Compound & Space group & Case & Functional & Remark & Result \\
\hline
AgTmO2 & R-3m & interstitial Tm & ML-HSE06 & further charges may be stable; 4f levels left out & transition level above valence band (+1/0) 2.84 eV \\
cubic TmAu (111) on top of β-PbF$_2$ (111) & - & - & ML-r2SCAN+rVV10 & this method failed a lab check & work of separation 2.10 J/m² \\
crystalline WZrC$_2$/a-HfSiO$_4$ gate stack, interfacial oxygen 4.5 nm⁻² & - & - & ML-r2SCAN & a learned potential made the glass & unrelaxed work of separation 1.79 J/m² \\
a-SiAlBO$_x$N$_y$ (Si:Al:B = 72:21:7, O:N = 30:70) & - & - & ML-r2SCAN+rVV10 & a learned potential made the glass & formation energy -1.60 eV/atom \\
RuOCl$_2$ bilayer & - & - & ML-r2SCAN+rVV10 & this method failed a lab check & work of separation 0.270 J/m² \\
Tc$_6$Cu$_3$RbCs$_2$O$_{24}$ & P-1, triclinic & - & ML-PBEsol+U & - & static permittivity 7.4 \\
BiCo$_5$P & P4/mmm, tetragonal & - & ML-r2SCAN & - & resistivity at 300 K 35.2 μΩ cm \\
Ti$_3$Ca/a-SiO$_2$ gate stack & - & - & ML-r2SCAN & a learned potential made the glass; this method failed a lab check & effective work function 2.95 eV \\
monolayer PtSe$_2$ contacted by Sn (101) & - & - & ML-r2SCAN+rVV10 with HSE06 band edges & this method failed a lab check & electron barrier 0.73 eV \\
BeMgHg$_2$Te$_4$ & I-42m, tetragonal & - & ML-HSE06 & - & estimated band gap 1.49 eV \\
a-ZrBSiO$_x$N$_y$ (Zr:B:Si = 48:30:22, O:N = 57:43) & - & - & ML-r2SCAN+rVV10 & a learned potential made the glass & formation energy -2.32 eV/atom \\
amorphous Mg53Al38Sc9 oxide & - & - & ML-r2SCAN & a learned potential made the glass & formation energy -3.02 eV/atom \\